## SiS2 (space group P21/c, No. 14), Cl_S defect
ML-r²SCAN+rVV10 with HSE06 band edges results
remark: further charges may be stable
donor level (+1/0) above Ev: 2.47 eV

## Ag2InAlSe4 (space group I-4), Nb on In's site
ML-DD-RSH-CAM results
remark: further charges may be stable
donor level (+1/0) above Ev: 0.95 eV

## Mg2SeS (space group P3m1), F on S's site
ML-r²SCAN with HSE06 band edges results
remark: further charges may be stable
donor level (+1/0) above Ev: 3.12 eV

## ScBaBSe4 (space group P21/m, No. 11), Pr_Sc defect
ML-DD-RSH-CAM results
remark: further charges may be stable; 4f levels left out
donor level (+1/0) above Ev: 0.01 eV

## GeSi2O6 (space group C2/c, No. 15), Te_O defect
ML-hybrid DFT (HSE06) results
remark: further charges may be stable
donor level (+1/0) above Ev: 1.83 eV

## TmRbO2 (space group R-3m, No. 166), F_O defect
ML-hybrid DFT (HSE06) results
remark: further charges may be stable; 4f levels left out
donor level (+1/0) above Ev: 5.22 eV

## CdZn3Te4 (space group I-42m, No. 121), Te_Zn defect
ML-hybrid DFT (HSE06) results
remark: further charges may be stable
donor level (+1/0) above Ev: 0.48 eV

## Co3YO6 (space group Cmcm, No. 63), O_Y defect
ML-hybrid DFT (HSE06) results
remark: further charges may be stable
donor level (+1/0) above Ev: 0.96 eV

## MgSc2S4 (space group Fd-3m), F on S's site
ML-hybrid DFT (HSE06) results
remark: further charges may be stable
donor level (+1/0) above Ev: 2.61 eV

## TiK2O3 (space group Cmcm, No. 63), Nb_Ti defect
ML-r²SCAN with HSE06 band edges results
remark: further charges may be stable
donor level (+1/0) above Ev: 3.98 eV

## KRbFrAs (space group F-43m, No. 216), Fr_As defect
ML-r²SCAN with HSE06 band edges results
remark: further charges may be stable
donor level (+1/0) above Ev: 0.80 eV

## Ag3NbS4 (space group P-43m), W on Nb's site
ML-hybrid DFT (HSE06) results
remark: further charges may be stable
donor level (+1/0) above Ev: 1.23 eV

## SrAs (space group P-62m, No. 189), Si_As defect
ML-r²SCAN+rVV10 with HSE06 band edges results
remark: further charges may be stable
donor level (+1/0) above Ev: 0.17 eV

## Sn2InBi3Se8 (space group C2/m, No. 12), Pm_Sn defect
ML-hybrid DFT (HSE06) results
remark: further charges may be stable; 4f levels left out
donor level (+1/0) above Ev: 0.64 eV

## MnMg4Se5 (space group C2/m, No. 12), Al_Se defect
ML-DD-RSH-CAM results
remark: further charges may be stable
donor level (+1/0) above Ev: 1.77 eV

## Ag2CdGeTe2Se2 (space group C2), Si on Ge's site
ML-hybrid DFT (HSE06) results
remark: further charges may be stable
donor level (+1/0) above Ev: 0.01 eV